Output of a DFT surrogate for materials that may not exist (not first-principles results)

[ML-r²SCAN] Zn6Ni4SnBiPd4 (I-4m2): elastic constant (C13) = 130 GPa
[ML-r²SCAN] Ra2LaAgF8 (No. 139): electron mass (in the ab plane) = 0.59 m_e